ML-DFT (r2SCAN) predicts that C₂RhV₂ in I4/mmm has a phonon cutoff frequency of 825 cm⁻¹.

ML-DFT (r2SCAN) gives NaAsF4 in P21 a phonon cutoff frequency of 659 cm⁻¹.

ML-r²SCAN+rVV10 predicts that C₁₂H₈O₄N₂ in Cmmm has a phonon cutoff frequency of 3334 cm⁻¹.

ML-r²SCAN+rVV10 gives Ba₃GaNa₃P₄ in P6₃mc a phonon cutoff frequency of 318 cm⁻¹.

ML-DFT (r2SCAN) predicts that AlB₂CGa₂Nb₉ in C2 has a phonon cutoff frequency of 651 cm⁻¹.

ML-r²SCAN+U predicts that Ca₂MnNb₂O₈ in C2/c has a phonon cutoff frequency of 815 cm⁻¹.

ML-r²SCAN+rVV10 predicts that BaLaAlTe4 in P4/nbm has a phonon cutoff frequency of 350 cm⁻¹.

ML-r²SCAN+U predicts that NiO₄PbZn in Imma has a phonon cutoff frequency of 602 cm⁻¹.

ML-DFT (r2SCAN) predicts that AlHg₂S₅Sc in Cmc2₁ has a phonon cutoff frequency of 494 cm⁻¹.

ML-DFT (r2SCAN) gives Al₄As₂InSSe₂ in R3̄m a phonon cutoff frequency of 462 cm⁻¹.

ML-r²SCAN+U gives In₂Mn₂O₁₁Sr₂W in P4̄2m a phonon cutoff frequency of 818 cm⁻¹.

ML-DFT (r2SCAN) gives MgNa₂PuS₄ in P2/m a phonon cutoff frequency of 336 cm⁻¹.

ML-r²SCAN+rVV10 gives Cd₅STe₄ in R3m a phonon cutoff frequency of 266 cm⁻¹.

ML-DFT (r2SCAN) predicts that Co2CdSiTe4 in Pmn21 has a phonon cutoff frequency of 371 cm⁻¹.

ML-r²SCAN+rVV10 predicts that AgHoIn₅PS₁₂ in I4̄m2 has a phonon cutoff frequency of 529 cm⁻¹.

ML-DFT (r2SCAN) gives Fe₂Si₃Ti₃Zr₁₂ in C2/m a phonon cutoff frequency of 338 cm⁻¹.

ML-DFT (r2SCAN) gives Au₂CaO₁₆S₄ in C2/m a phonon cutoff frequency of 1338 cm⁻¹.

ML-DFT (r2SCAN) gives C₁₀H₁₂CdN₂O₈S₂ in P2₁/c a phonon cutoff frequency of 3394 cm⁻¹.

ML-DFT (r2SCAN) gives AlGa₂Zn₆ in P6̄2m a phonon cutoff frequency of 265 cm⁻¹.

ML-DFT (r2SCAN) predicts that LuLi2O4 in I41/a has a phonon cutoff frequency of 808 cm⁻¹.

ML-DFT (r2SCAN) gives V3AlC in Cmcm a phonon cutoff frequency of 735 cm⁻¹.

ML-r²SCAN+U gives BaLa₂O₈V in C2/m a phonon cutoff frequency of 1040 cm⁻¹.

ML-DFT (r2SCAN) predicts that W2FeB6 in P63/mmc has a phonon cutoff frequency of 906 cm⁻¹.

ML-DFT (r2SCAN) gives Ba₂OS₆Si₂Zn in P4̄2₁m a phonon cutoff frequency of 847 cm⁻¹.

ML-DFT (r2SCAN) predicts that BaNb2O3(TaO4)2 in R-3c has a phonon cutoff frequency of 968 cm⁻¹.

ML-r²SCAN+rVV10 predicts that PbTeS3 in Pnma has a phonon cutoff frequency of 358 cm⁻¹.

ML-DFT (r2SCAN) gives B₂₀Li₃ in Cmmm a phonon cutoff frequency of 1242 cm⁻¹.

ML-DFT (r2SCAN) gives F₆PbPd in P312 a phonon cutoff frequency of 594 cm⁻¹.

ML-DFT (r2SCAN) gives Cd2Ge3O8 in C2/m a phonon cutoff frequency of 747 cm⁻¹.

ML-DFT (r2SCAN) gives Na2Ca2TeO6 in C2/m a phonon cutoff frequency of 684 cm⁻¹.

ML-r²SCAN+rVV10 gives AuS₂Sc in I4̄2m a phonon cutoff frequency of 394 cm⁻¹.

ML-DFT (r2SCAN) gives Al₃H₃O₂S₄ in P3m1 a phonon cutoff frequency of 3628 cm⁻¹.